PaO2Cl (Cmcm, No. 63) by ML-r2SCAN+rVV10 shifted to the HSE06 gap → ideal solar cell efficiency η (thickness L = 0.5 μm, direct absorption) 0.0 %
IrTa(PO4)3 (P1, No. 1) by ML-r2SCAN shifted to the HSE06 gap → ideal solar cell efficiency η (thickness L = 0.5 μm, direct absorption) 20.8 %
lithium cadmium rhodium bromide LiCdRhBr6 (I-4, No. 82) by ML-r2SCAN+rVV10 shifted to the HSE06 gap → ideal solar cell efficiency η (thickness L = 0.5 μm, direct absorption) 5.5 %
La3Bi5O12 (I-43m) by ML-r2SCAN shifted to the HSE06 gap → ideal solar cell efficiency η (thickness L = 0.5 μm, direct absorption) 0.1 %
CsPu2PaTlS6 (P21, No. 4) by ML-r2SCAN+rVV10 shifted to the HSE06 gap → ideal solar cell efficiency η (thickness L = 0.5 μm, direct absorption) 24.9 %
C12H14N2O4Zn (P-1, No. 2) by ML-r2SCAN+rVV10 shifted to the HSE06 gap → ideal solar cell efficiency η (thickness L = 0.5 μm, direct absorption) 0.2 %
zirconium niobium nitride ZrNbN3 (Amm2, No. 38) by ML-r2SCAN shifted to the HSE06 gap → ideal solar cell efficiency η (thickness L = 0.5 μm, direct absorption) 14.8 %
barium titanium chromium oxide Ba5Ti2Cr6O23 (P212121, No. 19) by ML-r2SCAN shifted to the HSE06 gap → ideal solar cell efficiency η (thickness L = 0.5 μm, direct absorption) 13.4 %
HgTh(PO4)2 (P4/mnc, No. 128) by ML-r2SCAN shifted to the HSE06 gap → ideal solar cell efficiency η (thickness L = 0.5 μm, direct absorption) 0.0 %
Cs4Hf2SeBr5Cl11 (P-1, No. 2) by ML-r2SCAN+rVV10 shifted to the HSE06 gap → ideal solar cell efficiency η (thickness L = 0.5 μm, direct absorption) 0.4 %
U3Ag3MoAuO16 (C2/m, No. 12) by ML-r2SCAN shifted to the HSE06 gap → ideal solar cell efficiency η (thickness L = 0.5 μm, direct absorption) 20.8 %
rubidium silver zinc fluoride RbAgZnF6 (C2, No. 5) by ML-r2SCAN+U shifted to the HSE06 gap → ideal solar cell efficiency η (thickness L = 0.5 μm, direct absorption) 8.4 %
Cs5SbO (Immm, No. 71) by ML-r2SCAN+rVV10 shifted to the HSE06 gap → ideal solar cell efficiency η (thickness L = 0.5 μm, direct absorption) 21.7 %
cesium scandium oxide Cs2Sc6O13 (C2/m, No. 12) by ML-r2SCAN shifted to the HSE06 gap → ideal solar cell efficiency η (thickness L = 0.5 μm, direct absorption) 0.1 %
Pa(Sb2S6)2 (I41/a, No. 88) by ML-r2SCAN shifted to the HSE06 gap → ideal solar cell efficiency η (thickness L = 0.5 μm, direct absorption) 19.9 %
yttrium copper manganese oxide YCu2MnO4 (P-3m1, No. 164) by ML-r2SCAN shifted to the HSE06 gap → ideal solar cell efficiency η (thickness L = 0.5 μm, direct absorption) 19.5 %